Learned estimates of DFT results for possibly hypothetical materials.

1. Y2O3 (110) (bixbyite structure)–Al3Sc (111) interface: ML-r2SCAN+rVV10 with HSE06 band edges φBn 1.7 eV
2. ScN (001) (rock salt structure)–Os (0001) interface: ML-r2SCAN+rVV10 with HSE06 band edges φBn 0.0 eV
3. ScPO4 (100) (zircon structure)–Ni (111) interface: ML-r2SCAN+rVV10 with HSE06 band edges φBn 2.2 eV
4. LaInO3 (001) (orthorhombic perovskite structure)–Tl (0001) interface: ML-r2SCAN+rVV10 with HSE06 band edges φBn 1.5 eV
5. La2O3 (0001) (A-type sesquioxide structure)–NiAl (110) interface: ML-r2SCAN+rVV10 with HSE06 band edges φBn 2.0 eV
6. Sr2TiO4 (001) (K2NiF4 structure)–Be (0001) interface: ML-r2SCAN+rVV10 with HSE06 band edges φBn 1.7 eV
7. PbWO4 (001) (scheelite structure)–Cu (111) interface: ML-r2SCAN+rVV10 with HSE06 band edges φBn 1.4 eV
8. PbF2 (111) (fluorite structure)–Mg (0001) interface: ML-r2SCAN+rVV10 with HSE06 band edges φBn 1.5 eV